Estimated by a model fitted to DFT

Compound & Space group & System & Theory & Result \\
\hline
monoclinic HfO2 & - & Si-As pair (Si_{O}–As_{Hf}) & surrogate HSE06 & association energy for (As_{Hf}–Si_{O})^{•••••} formed from As_{Hf}^{•} + Si_{O}^{••••} (> 0 is attractive) 1.65 eV \\
rutile SnO2 & P42/mnm, no. 136 & Cu-N pair (Cu_{i}–N_{O}) & surrogate HSE06 & association energy for neutral pair from neutral constituents (> 0 is attractive) 1.49 eV \\